Machine-learning estimates, not calculations

estimated r2SCAN+rVV10 predicts that Mo(110) on TiSi2(111) (C49 structure) (remark: this method has passed no lab check, and failed one on pairs that react) has a reversible work per unit area to separate the interface into two free surfaces of 4.24 J m⁻².
estimated r2SCAN+rVV10 gives Pm-3m LuPd(110) on P4/mmm TiAl(001) a work per unit area to separate the interface into two free surfaces of 3.38 J m⁻².
estimated r2SCAN+rVV10 gives cubic C(100) on LaOCl(001) a work per unit area to separate the interface into two free surfaces of 0.47 J m⁻².
estimated r2SCAN+rVV10 gives Hf$_2$Te(001) on CaMg$_2$Bi$_2$(10$\bar{1}$1) (remark: this method failed a lab check: work of separation) a work per unit area to separate the interface into two free surfaces of 0.68 J m⁻².
estimated r2SCAN+rVV10 predicts that Fm-3m RbI(110) on Pca21 HfO2(110) has a work per unit area to separate the interface into two free surfaces of 0.74 J m⁻².
estimated r2SCAN+rVV10 gives Co$_2$FeAl(100) on YB$_4$(110) a work per unit area to separate the interface into two free surfaces of 4.01 J m⁻².
estimated r2SCAN+rVV10 gives Pm-3n Nb3Sn(100) on I41/a SrZnF4(001) (remark: this method failed a lab check: work of separation) a work per unit area to separate the interface into two free surfaces of 1.31 J m⁻².
estimated r2SCAN+rVV10 predicts that Fm-3m LaMg3(111) on P4/mmm FePt(001) has a work per unit area to separate the interface into two free surfaces of 3.06 J m⁻².
estimated r2SCAN+rVV10 predicts that Cu$_3$Au(110) on PtIn$_2$(111) has a work per unit area to separate the interface into two free surfaces of 2.33 J m⁻².
estimated r2SCAN+rVV10 predicts that P63/mmc BN(0001) on P-3c1 Mg4Nb2O9(0001) has a work per unit area to separate the interface into two free surfaces of 0.48 J m⁻².
estimated r2SCAN+rVV10 gives SiGe(110) on TlInS$_2$(10$\bar{1}$2) a work per unit area to separate the interface into two free surfaces of 1.33 J m⁻².
estimated r2SCAN+rVV10 gives Immm V3B4(110) on Fm-3m HoTe(100) a work per unit area to separate the interface into two free surfaces of 2.09 J m⁻².
estimated r2SCAN+rVV10 gives Ta$_3$Al$_2$C(110) on NiTe$_2$(0001) a work per unit area to separate the interface into two free surfaces of 2.06 J m⁻².
estimated r2SCAN+rVV10 predicts that P2/c YTaO4(001) on P21/m ZrS3(001) has a work per unit area to separate the interface into two free surfaces of 0.28 J m⁻².
estimated r2SCAN+rVV10 predicts that Fm-3m Co2FeAl(100) on Fm-3m Co2MnAl(111) has a work per unit area to separate the interface into two free surfaces of 5.05 J m⁻².
estimated r2SCAN+rVV10 predicts that C2/m CuAl(11-2) on Pnma GeS(100) (remark: this method failed a lab check: work of separation) has a work per unit area to separate the interface into two free surfaces of 0.97 J m⁻².
estimated r2SCAN+rVV10 predicts that RbO(011) on ScNbO$_4$(110) has a work per unit area to separate the interface into two free surfaces of 0.34 J m⁻².
estimated r2SCAN+rVV10 gives the Mg(0001)/BaF$_2$(110) interface (remark: this method failed a lab check: a work of adhesion's change between two substrates) a reversible work per unit area to separate the interface into two free surfaces of 0.35 J m⁻².
estimated r2SCAN+rVV10 predicts that V$_3$Sb(110) on BaZrO$_3$(110) (remark: this method failed a lab check: work of separation) has a work per unit area to separate the interface into two free surfaces of 2.36 J m⁻².
estimated r2SCAN+rVV10 predicts that Hf$_5$Te$_4$(100) on Sr$_3$P$_4$(010) (remark: this method failed a lab check: work of separation) has a work per unit area to separate the interface into two free surfaces of 0.68 J m⁻².
estimated r2SCAN+rVV10 gives hexagonal C(0001) on LaMg(100) a work per unit area to separate the interface into two free surfaces of 1.19 J m⁻².
estimated r2SCAN+rVV10 gives P41212 SiO2(100) on I4/mcm BaTe2(112) a work per unit area to separate the interface into two free surfaces of 1.82 J m⁻².
estimated r2SCAN+rVV10 predicts that Fm-3m Ir(100) on Pnma Ni2Ge(100) has a work per unit area to separate the interface into two free surfaces of 4.09 J m⁻².
estimated r2SCAN+rVV10 gives P6222 TaGe2(10-11) on P-3m1 ZrTe2(0001) a work per unit area to separate the interface into two free surfaces of 0.61 J m⁻².